# Machine-learning estimates for possibly hypothetical materials (not calculations)

Compound	Symmetry	Case	Theory	Remark	Result
BiSc3Se6	P1, No. 1	-	ML-r2SCAN meta-GGA	-	shear modulus 26 GPa
BiGaO3	R3c, No. 161	absolute temperature 300 K	ML-r2SCAN meta-GGA	-	isotopically pure lattice thermal conductivity 4 W/(m K)
Ni85Al8Fe7 glass (at.%)	-	-	ML-r2SCAN meta-GGA	a learned potential made the glass	formation energy 0.0 eV/atom
Pb4EuSb3O13	Cm, No. 8	-	ML-r2SCAN meta-GGA	-	predicted band gap 0.4 eV